Estimated by a model fitted to DFT

ML-predicted r2SCAN+rVV10 run on film of HfTe₃(001) [P2₁/m] on ZrO₂(111) [Fm3̄m] (remark: this method failed a lab check: work of separation) finished: ideal work of separation (W_sep) = 0.31 J m⁻²
ML-predicted r2SCAN+rVV10 run on film of BaAg₅(112̄1) [P6/mmm] on LiPb(112̄0) [R3̄m] finished: ideal work of separation (W_sep) = 1.11 J m⁻²
ML-predicted r2SCAN+rVV10 run on P6322 Ni3N(10-11) on F-43m ScNiBi(110) (remark: this method failed a lab check: work of separation) finished: ideal work of separation (W_sep) = 2.95 J m⁻²
ML-predicted r2SCAN+rVV10 run on film of Ag₂ZnSiS₄(010) [Pc] on Ag₃AsS₄(010) [Pmn2₁] finished: ideal work of separation (W_sep) = 0.71 J m⁻²
ML-predicted r2SCAN+rVV10 run on film of Cs₂PtCl₆(100) [Fm3̄m] on Cd₂GeAs₄(001) [Pnma] finished: ideal work of separation (W_sep) = 0.18 J m⁻²
ML-predicted r2SCAN+rVV10 run on film of In(110) [I4/mmm] on Na₂S(111) [Fm3̄m] (remark: this method failed a lab check: work of separation) finished: ideal work of separation (W_sep) = 0.37 J m⁻²
ML-predicted r2SCAN+rVV10 run on film of Ca(001) on YB₂(101̄1) (aluminium diboride type) (remark: this method has passed no lab check, and failed one on pairs that react) finished: separation work = 1.71 J m⁻²
ML-predicted r2SCAN+rVV10 run on film of Cr(111) [Im3̄m] on KHoS₂(101̄1) [R3̄m] (remark: this method failed a lab check: work of separation) finished: ideal work of separation (W_sep) = 1.33 J m⁻²
ML-predicted r2SCAN+rVV10 run on film of Rh(111) on NaCl(110) (rock salt type) (remark: this method failed a lab check: a work of adhesion's change between two substrates) finished: separation work = 0.61 J m⁻²
ML-predicted r2SCAN+rVV10 run on film of Mo₃Si(100) [Pm3̄n] on Os(0001) [P6₃/mmc] finished: ideal work of separation (W_sep) = 5.02 J m⁻²
ML-predicted r2SCAN+rVV10 run on film of MnIr(112) [P4/mmm] on ScB₁₂(110) [Fm3̄m] finished: ideal work of separation (W_sep) = 4.64 J m⁻²
ML-predicted r2SCAN+rVV10 run on film of Pd₄S(100) [P4̄2₁c] on Ga₂O₃(100) [C2/m] (remark: this method failed a lab check: work of separation) finished: ideal work of separation (W_sep) = 1.17 J m⁻²